Approximate values from a learned model (not calculations)

[ML-r²SCAN+U] Na2Ca2NbVO6 (Pccm): ΔEf = -2.68 eV per atom
[ML-PBEsol] ScRh4Al3 (I4/mmm): incompressibility = 200 GPa